Estimated by a model fitted to DFT

HfZrO4 [Pc, No. 7], Ta–Mg defect pair (TaHf–MgZr), compositionally ordered alloy by surrogate HSE06 hybrid DFT -> complex binding energy (isolated defects minus complex) for Mg_Zr′′ + Ta_Hf′ -> (Mg_Zr–Ta_Hf)′′′ -0.16 eV